Estimates for ideal, clean interfaces

* CsCl (110) [Pm3̄m] on a La₂O₂S (011̄1) [P3̄m1] substrate: surrogate r2SCAN+rVV10 work of separation W_sep 0.3 J/m2
* Mo₂GaC (101̄0) [P6₃/mmc] on a LiGa (110) [Fd3̄m] substrate: surrogate r2SCAN+rVV10 work of separation W_sep 1.8 J/m2